CdMgNi(PO4)2 in P-1, (3-10) surface, from the bulk band edges; ML-HSE; ionization potential 8.45 eV
tetragonal BiGaO₃(111) in P4mm, from the bulk band edges; ML-r²SCAN; ionization potential 5.95 eV
monoclinic ZnSO₄·Na₂O(100) in C2/c, from the bulk band edges; ML-HSE; ionization potential 7.18 eV
monoclinic Ta₂Cu₂NiO₈(100) in C2/m, from the bulk band edges; ML-r²SCAN+U; ionization potential 6.32 eV
monoclinic Zn₂ZrO₄(201̄) in C2/m, from the bulk band edges; ML-HSE; ionization potential 7.45 eV
tetragonal ordered Mg₀.₅Cd₀.₅Se(114) in P4̄m2, from the bulk band edges; ML-r²SCAN; ionization potential 6.29 eV
RbAlSi2Ge3 in C2/m, (112) surface, from the bulk band edges; ML-HSE; ionization potential 4.06 eV
tetragonal SrSiP₂(201) in P4₁2₁2, from the bulk band edges; ML-HSE; ionization potential 4.76 eV
orthorhombic ZrSn₃O₈(001) in Ibam, from the bulk band edges; ML-HSE; ionization potential 8.65 eV
tetragonal CuGa₂PTe₂(116) in I4̄m2, from the bulk band edges; ML-r²SCAN+rVV10; ionization potential 4.71 eV
Ho(TeO3)I in Pnma, (101) surface, from the bulk band edges; ML-HSE (remark: 4f levels left out); ionization potential 7.27 eV
cubic Sr₂CrNbO₆(110) in Fm3̄m, from the bulk band edges; ML-r²SCAN+U; ionization potential 5.81 eV
half-Heusler ErPtSb(100), from the bulk band edges; ML-HSE (remark: 4f levels left out); ionization potential 3.95 eV
In4GeSe4 in Pa-3, (111) surface, from the bulk band edges; ML-r²SCAN; ionization potential 6.05 eV
triclinic AgGaO₂(112) in P1̄, from the bulk band edges; ML-r²SCAN; ionization potential 5.55 eV
ZnMn2MoO6 in R3, (21-34) surface, from the bulk band edges; ML-r²SCAN+U; ionization potential 5.67 eV